Surrogate-model predictions

Compound & Symmetry & System & Method & Result \\
\hline
zinc-blende ZnS & F-43m & Fe on Zn's site next to interstitial H & ML-DFT-HSE06 & pairing energy (positive means attraction) for (Fe(Zn)-H(i))^+1 formed from Fe(Zn)^0 + H(i)^+1 0.46 eV \\
sinoite (Si2N2O) & - & complex of a Ga-for-O substitution and a Ba-for-Si substitution (Ga(O)–Ba(Si)) & ML-estimated DFT-HSE06 & pairing energy (positive means attraction) for (Ba(Si)-Ga(O))^-1 formed from Ba(Si)^-1 + Ga(O)^0 3.71 eV \\
cubic BAs & F-43m & Re on B's site next to Si on As's site & ML-DFT-HSE06 & pairing energy (positive means attraction) for p-type limit, EF = Ev 1.3 eV \\
CuAu-I ordered InGaAs2 & P-4m2 & Mg on Ga's site next to Ta on Ga's site, an ordered alloy & estimated DFT-HSE06 & pairing energy (positive means attraction) for (Mg(Ga)-Ta(Ga))^0 formed from Mg(Ga)^-1 + Ta(Ga)^+1 0.32 eV \\
4H-SiC & - & complex of K at an interstitial site and a Mg-for-C substitution (K(i)–Mg(C)) & estimated DFT-HSE06 & pairing energy (positive means attraction) for n-type limit, EF = Ec 1.47 eV \\
α-quartz GeO2 & - & complex of Mn at an interstitial site and a Mg-for-Ge substitution (Mn(i)–Mg(Ge)) & estimated DFT-HSE06 & pairing energy (positive means attraction) for (Mg(Ge)-Mn(i))^+2 formed from Mg(Ge)^0 + Mn(i)^+2 1.72 eV \\
zincite (ZnO) & - & K on Zn's site next to S on O's site & ML-DFT-HSE06 & pairing energy (positive means attraction) for (K(Zn)-S(O))^-1 formed from K(Zn)^-1 + S(O)^0 -0.1 eV \\
zinc-blende ZnSe & F-43m & complex of a Ta-for-Zn substitution and a Cu-for-Zn substitution (Ta(Zn)–Cu(Zn)) & surrogate DFT-HSE06 & pairing energy (positive means attraction) for (Cu(Zn)-Ta(Zn))^0 formed from Cu(Zn)^-1 + Ta(Zn)^+1 0.48 eV \\
ordered Hf0.5Zr0.5O2 & Pc & complex of Fe at an interstitial site and Co at an interstitial site (Fe(i)–Co(i)), chemically ordered alloy & ML-predicted DFT-HSE06 & pairing energy (positive means attraction) for neutral pair from neutral constituents 0.37 eV \\
c-In2O3 & - & complex of Na at an interstitial site and an Ag-for-In substitution (Na(i)–Ag(In)) & ML-DFT-HSE06 & pairing energy (positive means attraction) for neutral pair from neutral constituents 2.16 eV \\
Cu2O & Pn-3m & Al on Cu's site next to Sn on Cu's site & estimated DFT-HSE06 & pairing energy (positive means attraction) for (Al(Cu)-Sn(Cu))^+2 formed from Al(Cu)^+1 + Sn(Cu)^+1 -0.34 eV \\
baddeleyite (ZrO2) & - & complex of a W-for-Zr substitution and a Sc-for-Zr substitution (W(Zr)–Sc(Zr)) & estimated DFT-HSE06 & pairing energy (positive means attraction) for neutral pair from neutral constituents 3.23 eV \\
InGaZnO4 & P2/m & Al on Zn's site next to interstitial Li, an ordered alloy & ML-predicted DFT-HSE06 & pairing energy (positive means attraction) for neutral pair from neutral constituents -0.42 eV \\
HfSiO4 & I41/amd & B on Si's site next to interstitial Cl & ML-estimated DFT-HSE06 & pairing energy (positive means attraction) for (B(Si)-Cl(i))^-2 formed from B(Si)^-1 + Cl(i)^-1 0.18 eV \\
beta-Ga2O3 & C2/m & complex of Cl at an interstitial site and an Al-for-Ga substitution (Cl(i)–Al(Ga)) & ML-predicted DFT-HSE06 & pairing energy (positive means attraction) for (Al(Ga)-Cl(i))^+1 formed from Al(Ga)^0 + Cl(i)^+1 0.17 eV \\
diamond-cubic Ge & - & complex of Ni at an interstitial site and F at an interstitial site (Ni(i)–F(i)) & ML-DFT-HSE06 & pairing energy (positive means attraction) for (F(i)-Ni(i))^-1 formed from F(i)^-1 + Ni(i)^0 0.23 eV \\
hexagonal BN & - & complex of a P-for-N substitution and a Ge-for-B substitution (P(N)–Ge(B)) & surrogate DFT-HSE06 & pairing energy (positive means attraction) for (Ge(B)-P(N))^-1 formed from Ge(B)^-1 + P(N)^0 1.15 eV \\
theta-Al2O3 & C2/m & Mg on Al's site next to interstitial Co & surrogate DFT-HSE06 & pairing energy (positive means attraction) for (Mg(Al)-Co(i))^+1 formed from Mg(Al)^-1 + Co(i)^+2 1.41 eV \\
wurtzite BeO & P63mc & complex of a Ti-for-Be substitution and a Ge-for-Be substitution (Ti(Be)–Ge(Be)) & ML-estimated DFT-HSE06 & pairing energy (positive means attraction) for (Ge(Be)-Ti(Be))^-4 formed from Ge(Be)^-2 + Ti(Be)^-2 0.38 eV \\
wurtzite GaN & P63mc & interstitial Co next to interstitial O & ML-DFT-HSE06 & pairing energy (positive means attraction) for (Co(i)-O(i))^+1 formed from Co(i)^+1 + O(i)^0 0.9 eV \\
zinc-blende AlAs & - & complex of a Zr-for-Al substitution and a Si-for-Al substitution (Zr(Al)–Si(Al)) & ML-DFT-HSE06 & pairing energy (positive means attraction) for neutral pair from neutral constituents 0.53 eV \\
rhombohedral LaAlO3 & R-3c & complex of a P-for-Al substitution and a Cd-for-Al substitution (P(Al)–Cd(Al)) & ML-DFT-HSE06 & pairing energy (positive means attraction) for (Cd(Al)-P(Al))^+2 formed from Cd(Al)^0 + P(Al)^+2 0.3 eV \\
tetragonal SrTiO3 & I4/mcm & Br on O's site next to Sn on Ti's site & estimated DFT-HSE06 & pairing energy (positive means attraction) for neutral pair from neutral constituents -0.14 eV \\
beta-Si3N4 & P63/m & complex of a Te-for-N substitution and a B-for-Si substitution (Te(N)–B(Si)) & ML-estimated DFT-HSE06 & pairing energy (positive means attraction) for neutral pair from neutral constituents 5.99 eV \\
monoclinic HfO2 & P21/c & Al on Hf's site next to interstitial N & surrogate DFT-HSE06 & pairing energy (positive means attraction) for (Al(Hf)-N(i))^+1 formed from Al(Hf)^-1 + N(i)^+2 1.98 eV \\
w-AlN & - & complex of a S-for-N substitution and a Re-for-Al substitution (S(N)–Re(Al)) & ML-predicted DFT-HSE06 & pairing energy (positive means attraction) for (Re(Al)-S(N))^+3 formed from Re(Al)^+2 + S(N)^+1 -1.22 eV \\
diamond cubic Si & - & complex of a Si self-interstitial and Ag on a lattice site (Si(i)–Ag(Si)) & surrogate DFT-HSE06 & pairing energy (positive means attraction) for (Ag(Si)-Si(i))^0 formed from Ag(Si)^0 + Si(i)^0 3.09 eV \\
zinc-blende GaAs & F-43m & Zn on Ga's site next to interstitial Cu & estimated DFT-HSE06 & pairing energy (positive means attraction) for (Zn(Ga)-Cu(i))^0 formed from Zn(Ga)^-1 + Cu(i)^+1 0.51 eV \\
zinc-blende Si0.5Ge0.5 & F-43m & complex of a Zn-for-Ge substitution and a P-for-Ge substitution (Zn(Ge)–P(Ge)), chemically ordered alloy & ML-predicted DFT-HSE06 & pairing energy (positive means attraction) for (P(Ge)-Zn(Ge))^-1 formed from P(Ge)^+1 + Zn(Ge)^-2 0.65 eV \\
hexagonal La2O3 & - & complex of Ni at an interstitial site and an Y-for-La substitution (Ni(i)–Y(La)) & estimated DFT-HSE06 & pairing energy (positive means attraction) for neutral pair from neutral constituents 0.28 eV \\
cubic InP & F-43m & complex of Cl at an interstitial site and a Li-for-In substitution (Cl(i)–Li(In)) & ML-estimated DFT-HSE06 & pairing energy (positive means attraction) for (Li(In)-Cl(i))^-1 formed from Li(In)^-2 + Cl(i)^+1 1.5 eV \\
low quartz (SiO2) & - & complex of Li at an interstitial site and an As-for-Si substitution (Li(i)–As(Si)) & estimated DFT-HSE06 & pairing energy (positive means attraction) for (As(Si)-Li(i))^+2 formed from As(Si)^+1 + Li(i)^+1 -1.31 eV \\